Machine-learning estimates, not calculations

Crystal  Theory  Remark  Work of separation [J/m2]
C2/c Cu6Sn5(100)/Fd-3m MgCu2(110) interface  estimated r²SCAN+rVV10  -  2.45
P-3m1 ZrTe2(0001)/R-3m RbSmS2(11-20) interface  estimated r²SCAN+rVV10  this method failed a lab check: work of separation  0.32